# Estimates from a network trained on simulations for possibly hypothetical materials (not first-principles results)

RuNiSi [Pnma], neutral Ni vacancy, Ni-rich; ML-r2SCAN; change in total magnetic moment -0.01 Bohr magnetons
trigonal ZnHfN2 [P3m1], neutral missing Hf atom, hafnium-rich environment; ML-r2SCAN; change in total magnetic moment 0.09 Bohr magnetons
orthorhombic Ni2B [Fddd], neutral missing B atom, boron-rich environment; ML-r2SCAN; change in total magnetic moment 0.00 Bohr magnetons
monoclinic NiPd3Ga4 [P21/m], neutral missing Ni atom, nickel-rich environment; ML-r2SCAN; change in total magnetic moment 0.00 Bohr magnetons
orthorhombic EuPdIn [Pnma], neutral missing Pd atom, palladium-rich environment; ML-r2SCAN; change in total magnetic moment 0.08 Bohr magnetons
cubic Co23N6 [Fm-3m], neutral missing N atom, nitrogen-rich environment; ML-r2SCAN; change in total magnetic moment 1.84 Bohr magnetons
Sr4Au7Ge6 [C2/m], neutral Ge vacancy, Ge-rich; ML-r2SCAN; change in total magnetic moment 0.00 Bohr magnetons
hexagonal Ge2Se3S [P-6m2], neutral missing Se atom, selenium-rich environment; ML-r2SCAN+rVV10; change in total magnetic moment 0.00 Bohr magnetons
NiCu3O4 [Cmmm], neutral Ni vacancy, Ni-rich; ML-r2SCAN; change in total magnetic moment 0.92 Bohr magnetons
orthorhombic Sr2MnO4 [Pbca], neutral missing O atom, oxygen-rich environment; ML-r2SCAN+U; change in total magnetic moment 0.01 Bohr magnetons
Sc5Cr2Te [I4/mcm], neutral Sc vacancy, Sc-rich; ML-r2SCAN; change in total magnetic moment 0.62 Bohr magnetons
orthorhombic Mn2AlY2 [Cmmm], neutral missing Y atom, yttrium-rich environment; ML-r2SCAN; change in total magnetic moment 0.15 Bohr magnetons
Mo3Se4 [R-3], neutral Mo vacancy, Mo-rich; ML-r2SCAN; change in total magnetic moment 0.01 Bohr magnetons
tetragonal BaCa3Ti4O12 [I4mm], neutral missing Ca atom, calcium-rich environment; ML-r2SCAN; change in total magnetic moment 0.00 Bohr magnetons
monoclinic Si(SO3)2 [P21/c], neutral missing S atom, sulfur-rich environment; ML-r2SCAN; change in total magnetic moment -0.02 Bohr magnetons
hexagonal Sc6Ti2Mn3Al6Si [P-62m], neutral missing Ti atom, titanium-rich environment; ML-r2SCAN; change in total magnetic moment 1.58 Bohr magnetons
Co3C [P6322], neutral Co vacancy, Co-rich; ML-r2SCAN; change in total magnetic moment -0.27 Bohr magnetons
Rb2Te37Pt33W6 [Amm2], neutral Te vacancy, Te-rich; ML-r2SCAN+rVV10; change in total magnetic moment -0.01 Bohr magnetons
orthorhombic BaAs2 [Cmcm], neutral missing Ba atom, barium-rich environment; ML-r2SCAN+rVV10; change in total magnetic moment 0.00 Bohr magnetons
triclinic LaVO4 [P1], neutral missing O atom, oxygen-rich environment; ML-r2SCAN; change in total magnetic moment 1.06 Bohr magnetons
GdAl [P4/mmm], neutral Al vacancy, Al-rich; ML-r2SCAN; change in total magnetic moment 0.12 Bohr magnetons
triclinic Zr2Ir [P-1], neutral missing Zr atom, zirconium-rich environment; ML-r2SCAN; change in total magnetic moment 0.01 Bohr magnetons
tetragonal Ag3AsS4 [I-42m], neutral missing S atom, sulfur-rich environment; ML-r2SCAN; change in total magnetic moment -0.01 Bohr magnetons
triclinic Sr2Ca6Mg4P6O3 [P1], neutral missing O atom, oxygen-rich environment; ML-r2SCAN; change in total magnetic moment 0.01 Bohr magnetons
trigonal BaSb2O6 [P-31m], neutral missing O atom, oxygen-rich environment; ML-r2SCAN; change in total magnetic moment 0.00 Bohr magnetons
trigonal Zn2TeSe [P3m1], neutral missing Te atom, tellurium-rich environment; ML-r2SCAN+rVV10; change in total magnetic moment 0.00 Bohr magnetons
orthorhombic HgBF4 [Cmc21], neutral missing F atom, fluorine-rich environment; ML-r2SCAN+U; change in total magnetic moment 0.92 Bohr magnetons
tetragonal Ta9VO25 [I-4], neutral missing vanadium atom, vanadium-rich environment; ML-r2SCAN; change in total magnetic moment 1.03 Bohr magnetons
ZrSnO4 [I41/a], neutral O vacancy, O-rich; ML-r2SCAN; change in total magnetic moment 0.00 Bohr magnetons
rhombohedral MgGeO3 [R3c], neutral missing O atom, oxygen-rich environment; ML-r2SCAN; change in total magnetic moment 0.01 Bohr magnetons
monoclinic GeVO2 [C2/m], neutral missing O atom, oxygen-rich environment; ML-r2SCAN+U; change in total magnetic moment 0.01 Bohr magnetons
monoclinic Gd5Ti2O12 [C2/m], neutral missing Ti atom, titanium-rich environment; ML-r2SCAN; change in total magnetic moment -2.63 Bohr magnetons